Q: What does ML-r2SCAN+U shifted to the HSE06 gap give for ZnNiMn3O8 [R-3m]?
A: The η_max of an ideal 0.5 μm thick solar cell (direct transitions only) is 2.1 %.